Estimates for ideal, clean interfaces

ML-r2SCAN+rVV10 predicts that orthorhombic NbB(010) grown on trigonal Te(101̄0) (remark: this method failed a lab check: work of separation) has an interfacial work of separation of 3.11 J m-2.

ML-r2SCAN+rVV10 predicts that R-3m RbTbS2(10-14) on F-43m AlAs(110) has an interfacial work of separation of 0.64 J m-2.

ML-r2SCAN+rVV10 gives cubic NiAl(110) grown on monoclinic CoGe(110) an interfacial work of separation of 3.27 J m-2.

ML-r2SCAN+rVV10 predicts that cubic PtSn₂(111) grown on tetragonal SnO₂(100) (remark: this method failed a lab check: work of separation) has an interfacial work of separation of 0.8 J m-2.

ML-r2SCAN+rVV10 gives cubic BaMoO₃(100) grown on orthorhombic SrZnO₂(001) (remark: this method failed a lab check: work of separation) an interfacial work of separation of 1.79 J m-2.

ML-r2SCAN+rVV10 predicts that cubic Pb(111) grown on hexagonal Ti₂AlN(101̄0) has an interfacial work of separation of 1.4 J m-2.

ML-r2SCAN+rVV10 gives R-3m Ti8C5(01-12) on Pm-3m BaZrO3(100) (remark: this method failed a lab check: work of separation) an interfacial work of separation of 2.98 J m-2.

ML-r2SCAN+rVV10 gives the TiAl(101)/B-ended NbB₂(0001) (aluminium diboride type) interface (remark: this method has passed no lab check, and failed one on pairs that react) an interfacial work of separation of 4.46 J m-2.